Rough figures, taken from calculations and perturbed at random

baddeleyite-type HfO2, carbon–nitrogen defect pair (C_O–N_O) / approximate HSE06 hybrid DFT (remark: the host may rearrange around C_O–N_O(+5); a level of C_O–N_O may be missing) / transition level (5+/3+) above Ev 2.47 eV